# ML estimates for real and hypothetical materials (not simulated directly)

Calculations on the YRhAl(210) surface in #62 with ML-r²SCAN yield a surface energy γ of 1.38 J m⁻².